Estimates from a network trained on simulations (not calculations):

GeAsTe glass (atomic ratio Ge:As:Te = 22:21:57)
functional: an ML model of a learned potential
density ρ: 5.19 g cm⁻³

Ta₂WC₂ [Immm, #71]
functional: ML-r2SCAN, quasi-harmonic to first order
r²SCAN orientation-averaged coefficient of linear thermal expansion at 300 K: 4.8 ppm/K

crystalline W3Ru on amorphous Al2O3 with 4.5 O/nm² between them
functional: ML-DFT (r2SCAN)
remark: a learned potential made the glass
W_sep (unrelaxed): 2.14 J/m2

2L-HfSe₃
functional: ML-r2SCAN+rVV10
remark: this method failed a lab check
work of adhesion (Wad): 0.339 J/m2

TaPt₃ on a 4H-SiC(0001) substrate
functional: ML-r2SCAN with HSE06 band edges
remark: this method failed a lab check
n-type Schottky barrier: 1.69 eV

La₂Ni₈As [Amm2, #38]
functional: ML-DFT (r2SCAN)
Drude plasma frequency: 2.38 eV

Cs₂SbH [P1̄, #2]
functional: ML-hybrid DFT (HSE06)
estimated energy band gap: 1.55 eV

ordered CdTe₀.₇₅S₀.₂₅ [Pmm2, #25], (0 1 0) surface
functional: ML-r2SCAN+rVV10
surface energy γ: 0.40 J/m2

AlAsS glass (atomic ratio Al:As:S = 27:12:61)
functional: ML-r2SCAN+rVV10
remark: a learned potential made the glass
formation energy: -0.81 eV per atom

HfCu₄Cd [F4̄3m, #216], (1 1 1) surface
functional: ML-DFT (r2SCAN)
electron work function: 4.64 eV

Sc₂CrTlSb₂S₂ [P6₃/mmc, #194], (0001) surface
functional: ML-DFT (r2SCAN)
surface energy γ: 0.23 J/m2

CuCrTiS₄ [P2/m, #10]
functional: ML-DFT (r2SCAN)
modulus of elasticity in shear: 38.0 GPa

LaAlAs₂ [Cmc2₁, #36]
functional: ML-DFT (r2SCAN)
electronic part of the relative permittivity (εel): 12.1

Ni₄O₃F₉ [C2, #5]
functional: ML-r2SCAN+U
hole effective mass mp*: 16.6 m₀

Bi2MnSbO8 [Cmmm]
functional: ML-DFT (PBEsol)
electrical resistivity at 300 K: 50 μΩ cm

Zr₇Ta₂N₉ [Fm3̄m, #225]
functional: ML-DFT (r2SCAN)
electrical resistivity at 300 K: 31.8 μΩ cm

tetragonal LuVO₄(100) with a cubic VFeSb(110) overlayer
functional: ML-r2SCAN+rVV10 with HSE06 band edges
ΔEv (VFeSb relative to LuVO₄): 3.34 eV

Sr₃Ga₂O₆ [I4/mmm, #139]
functional: ML-HSE06 with spin-orbit coupling where it matters, over all directions
electron band mass: 0.42 m₀

ZrMg₂In₃ [P6₃/mmc, #194]
functional: ML-DFT (r2SCAN)
Drude plasma frequency: 4.02 eV

HoCoH₃ [Pm3̄m, #221]
functional: ML-PBEsol + SOC
electrical resistivity at 300 K: 14.2 μΩ cm

BaCd7Zn8O16 [Cm], (11-2) surface
functional: ML-DFT (r2SCAN)
surface energy γ: 0.91 J/m2

LuMg₂Zr₂Ga₃S₁₂ [P1̄, #2]
functional: ML-r2SCANh
heat of formation: -1.50 eV per atom

CaY3Mg8 [P3m1], (11-20) surface
functional: ML-DFT (r2SCAN)
electron work function: 3.54 eV

B₁₅.₁Si₁₁.₅Zr₉.₃O₆₄.₂ glass
functional: ML-r2SCAN with HSE06's shift
remark: a learned potential made the glass; this method failed a lab check
estimated Tauc gap energy ET: 5.83 eV

Si₃Mg [I4/mmm, #139]
functional: ML-DFT (r2SCAN)
electrical resistivity at 300 K: 14.3 μΩ cm

BeSe [P6₃mc, #186]
functional: ML-DFT (r2SCAN)
static dielectric constant κ: 7.4

RbSiTe₂ [Fmm2, #42], (1 0 0) surface, from the bulk band edges
functional: ML-hybrid DFT (HSE06)
valence band maximum below the vacuum level: 4.86 eV

Ca₂ZrOF₆ [Cc, #9]
functional: ML-DFT (r2SCAN)
electronic part of the relative permittivity at the r²SCAN level: 2.50

cubic SiC₂N₄(111) with a hexagonal SrIn₂P₂(101̄2) overlayer
functional: ML-r2SCAN+rVV10 with HSE06 band edges
ΔEv (SrIn₂P₂ relative to SiC₂N₄): 3.04 eV

C₁₆H₂₀CuMo₆N₆O₂₂ [P1̄, #2]
functional: ML-r2SCAN+rVV10
electron band mass: 16.4 m₀

Tl2U3TaO12 [P1]
functional: ML-r2SCAN+U+rVV10
incompressibility: 82 GPa

Sc₇CrFe₁₆ [P6/mmm, #191]
functional: ML-DFT (PBEsol)
modulus of elasticity in shear: 68 GPa